Surrogate-model predictions for known or invented materials (not calculations)

Compound; Symmetry; Method; Compression modulus [GPa]
VFe2N4; Immm; ML-DFT-PBEsol; 276
CaAl2SiN4; P21, #4; ML-DFT (r2SCAN); 176
Ta10NbMo5; Pmm2; ML-DFT (r2SCAN); 225
NaBiSiO5; Pnma, #62; ML-DFT (r2SCAN); 97
Ca3Y3Ni2Mo2Au5; C2/m; ML-DFT (r2SCAN); 79
HfTiN; C2/m, #12; ML-DFT (r2SCAN); 183
Ni2RhIr2; Immm, #71; ML-DFT (r2SCAN); 285
ordered MgSnAs1.5P0.5; C2, #5; ML-DFT (r2SCAN); 56
Ho7ScZn2As7Pt; P3; ML-DFT (r2SCAN); 88
K7CuSi8; Pa-3, #205; ML-DFT (r2SCAN); 20
LiCu3; Pm-3m; ML-DFT (r2SCAN); 109
Zr6ZnIr2; P-62m, #189; ML-DFT (r2SCAN); 130
ErAgAu; P-62m, #189; ML-DFT (r2SCAN); 99
Sc8TcSi7O28; Cm, #8; ML-DFT (r2SCAN); 163
BaCaZn2In2; P-3m1; ML-DFT (r2SCAN); 40
Sc3AsS3; I4132, #214; ML-r²SCAN+rVV10; 70